Predictions of a model fitted to DFT for materials that may not exist (not first-principles results).

FeMg2SbN4 [Pc] was studied in ML-r²SCAN, where its bulk modulus equals 143 GPa.
monolayer BiOI on HfTe2 was studied in ML-r²SCAN+rVV10, where its unrelaxed work of separation equals 0.21 J/m².
Sc2InSe [P4/nmm] was studied in ML-r²SCAN+rVV10, where its estimated band gap equals 0.00 eV.
PLaON2 [P21] (300 K) was studied in ML-r²SCAN, where its isotopically pure lattice thermal conductivity equals 5.1 W/(m K).
CaGa15N9O7 [Fm-3m] was studied in ML-r²SCAN, where its shear modulus equals 82 GPa.
BaCN2 [R-3m] was studied in ML-r²SCAN, quasi-harmonic to first order, where its mean linear thermal expansion at 300 K by r2SCAN equals 11.2 10⁻⁶/K.
Al3Sc(111) on HfGeO4(112) (scheelite structure) was studied in ML-r²SCAN+rVV10 with HSE06 band edges, where its electron barrier equals 2.14 eV.
InGaSiPdRh2 [Pnma] was studied in ML-r²SCAN, where its formation energy equals -0.66 eV per atom.
glassy Ag29Ge36Te35 was studied in ML-r²SCAN+rVV10 (remark: a learned potential made the glass), where its Young's modulus equals 40.5 GPa.
Within ML-GGA-PBEsol, BeScBa6Si10 [P4/mbm] is found to have a resistivity at 300 K of 143 μΩ cm.
a TiSi2(111) (Fddd) contact on Cu3VS4(110) was studied in ML-r²SCAN+rVV10 with HSE06 band edges (remark: this method failed a lab check), where its electron barrier equals 0.91 eV.
Within ML-r²SCAN with HSE06's shift, glassy Si0.84Al0.16O0.491N0.953 (remark: a learned potential made the glass; this method failed a lab check) is found to have an estimated Tauc gap of 4.96 eV.
a TaB/Ga2AsP(001) Schottky junction was studied in ML-r²SCAN with HSE06 band edges (remark: this method failed a lab check), where its electron barrier equals 1.03 eV.
Within ML-r²SCAN, PtNiLa4 [P21/m] is found to have a plasma frequency of 2.39 eV.
Within ML-HSE06 + SOC, GaAs0.125P0.875/Al0.375Ga0.625As0.75P0.25 on GaAs0.8125P0.1875(001) (remark: this method failed a lab check) is found to have a hole barrier from the first layer into the second of 0.03 eV.
Within ML-r²SCAN+rVV10, bilayer CrSiTe3 (remark: this method failed a lab check) is found to have a work of separation of 0.274 J/m².
Li_Sr in TaGaSr2O6 [I4/m] was studied in ML-r²SCAN with HSE06 band edges (remark: further charges may be stable), where its transition level above valence band (0/-1) equals 0.75 eV.
Na2MnC2O6 [R-3] was studied in ML-r²SCAN+U and HSE06, where its static dielectric constant equals 7.9.
Within ML-r²SCAN, KNb5O8 [P4/m] is found to have a shear modulus of 86 GPa.
crystalline MoIr/a-ZrO2 was studied in ML-r²SCAN (remark: a learned potential made the glass; this method failed a lab check), where its effective work function equals 4.36 eV.
Within ML-r²SCAN+U, Cd10Cr10Se14O21 [P-1] (remark: without LO-TO splitting) is found to have a highest zone-center phonon frequency of 776 cm⁻¹.
a film of PrOCl(001) on SnSe(100) (Pnma) was studied in ML-r²SCAN+rVV10 (remark: this method failed a lab check), where its work of separation equals 0.28 J/m².
Ca(111) deposited on rutile-type MgF2(101) was studied in ML-r²SCAN+rVV10 (remark: this method failed a lab check), where its work of separation equals 0.82 J/m².
Within ML-r²SCAN, Ga3AlB4F24 [P-1] (remark: without LO-TO splitting) is found to have a highest zone-center phonon frequency of 1195 cm⁻¹.
A (21-34)-oriented surface of ScLa3O6 [R-3] (from the bulk band edges) was studied in ML-HSE, where its ionization potential equals 5.29 eV.
Within ML-r²SCAN+D3, amorphous Ge27Si13Se60 (remark: a learned potential made the glass) is found to have an estimated gap without tail states of 1.85 eV.
Within ML-r²SCAN+U, NiAl2O4 [Pm] is found to have a bulk modulus of 200 GPa.
Within ML-r²SCAN+rVV10, a film of Nb5Si3(110) on Bi(0001) (remark: this method failed a lab check) is found to have a work of separation of 1.98 J/m².
Within ML-r²SCAN+U, Ca2Ti4BeSnO12 [C2/m] is found to have a formation energy of -3.12 eV per atom.
Within ML-r²SCAN+rVV10, InNaAs [C2/m] is found to have a hole mass of 0.51 m_e.
Ag2BaSiSeS3 [Cm] (temperature: 300) was studied in ML-r²SCAN, where its mean lattice thermal conductivity with one isotope of each element at 300 K by the Boltzmann equation in r2SCAN equals 0.79 W/(m K).
glassy 49SnO2-31HfO2-20GeO2 (mol%) was studied in ML-r²SCAN+rVV10 (remark: a learned potential made the glass), where its formation energy equals -2.32 eV/atom.